triclinic Ba8Y7InAg8Te24 [P1, triclinic] by ML-r2SCAN+rVV10 -> hole effective mass along the c axis 0.78 m_e
Na2CrP2PbSe2S12 [P21/c] by ML-r2SCAN -> hole effective mass along the c axis 5.0 m_e
orthorhombic GdAgSeS [Cmm2, orthorhombic] by ML-r2SCAN -> hole effective mass along the c axis 0.81 m_e
trigonal AlSnPO6 [P-31c, trigonal] by ML-r2SCAN -> hole effective mass along the c axis 2.34 m_e
rhombohedral Ra6YGa(ScO3)6 [R-3, rhombohedral] by ML-r2SCAN -> hole effective mass along the c axis 4.3 m_e
tetragonal Na2ZnTiO4 [I-4, tetragonal] by ML-r2SCAN -> hole effective mass along the c axis 4.8 m_e
monoclinic LiLa(BH4)4 [P2_1, monoclinic] by ML-r2SCAN -> hole effective mass along the c axis 5.1 m_e
triclinic ScTe2As [P1, triclinic] by ML-r2SCAN+rVV10 -> hole effective mass along the c axis 0.75 m_e
orthorhombic K2NaLiS2 [Ibam, orthorhombic] by ML-r2SCAN -> hole effective mass along the c axis 1.95 m_e
orthorhombic LaGaTe3 [Ama2, orthorhombic] by ML-r2SCAN+rVV10 -> hole effective mass along the c axis 1.15 m_e
tetragonal CaRh2O4 [I4_1/amd, tetragonal] by ML-r2SCAN+U -> hole effective mass along the c axis 3.7 m_e
Bi6IO12 [R-3] by ML-r2SCAN+rVV10 -> hole effective mass along the c axis 4.3 m_e
monoclinic Ba3Mo2O7 [Cc, monoclinic] by ML-r2SCAN+U -> hole effective mass along the c axis 4.4 m_e
rhombohedral Cs2Sr3Li2NiF12 [R3, rhombohedral] by ML-r2SCAN -> hole effective mass along the c axis 23.6 m_e
orthorhombic NaSF5 [Pnma, orthorhombic] by ML-r2SCAN -> hole effective mass along the c axis 14.1 m_e
monoclinic ScTeI7 [C2/m, monoclinic] by ML-r2SCAN+rVV10 -> hole effective mass along the c axis 1.61 m_e
rhombohedral K2HgZrI6 [R3, rhombohedral] by ML-r2SCAN+rVV10 -> hole effective mass along the c axis 1.48 m_e
trigonal Ag3ScV2O8 [P-3m1, trigonal] by ML-r2SCAN -> hole effective mass along the c axis 4.1 m_e
tetragonal PbLiSF [I4mm, tetragonal] by ML-r2SCAN+rVV10 -> hole effective mass along the c axis 2.60 m_e
tetragonal AgGa5Te8 [P-42m, tetragonal] by ML-r2SCAN+rVV10 -> hole effective mass along the c axis 3.4 m_e
monoclinic CsYScPSO10 [C2/m, monoclinic] by ML-r2SCAN -> hole effective mass along the c axis 7.9 m_e
trigonal NaSrScCl6 [P-31c, trigonal] by ML-r2SCAN+rVV10 -> hole effective mass along the c axis 1.85 m_e
orthorhombic SbCuSrTe3 [Cmcm, orthorhombic] by ML-r2SCAN+rVV10 -> hole effective mass along the c axis 1.09 m_e
orthorhombic CsGaTe2 [Pna2_1, orthorhombic] by ML-r2SCAN -> hole effective mass along the c axis 1.41 m_e
hexagonal Ca3Se2O7 [P-62m, hexagonal] by ML-r2SCAN+U -> hole effective mass along the c axis 1.72 m_e
triclinic Ce3Th2Sn5Ge10O40 [P1, triclinic] by ML-r2SCAN -> hole effective mass along the c axis 7.6 m_e
monoclinic CsBeI3 [C2/m, monoclinic] by ML-r2SCAN+rVV10 -> hole effective mass along the c axis 2.68 m_e
NiFeInO4 [Pc] by ML-r2SCAN+U -> hole effective mass along the c axis 4.2 m_e
tetragonal Ge3Sn2 [P4_32_12, tetragonal] by ML-r2SCAN -> hole effective mass along the c axis 0.51 m_e
Bi3FeAlS7 [P63] by ML-r2SCAN -> hole effective mass along the c axis 4.0 m_e
rhombohedral HfV(PS4)3 [R3c, rhombohedral] by ML-r2SCAN -> hole effective mass along the c axis 2.68 m_e
monoclinic Lu2Sc3Al3O12 [P2_1/m, monoclinic] by ML-r2SCAN -> hole effective mass along the c axis 3.9 m_e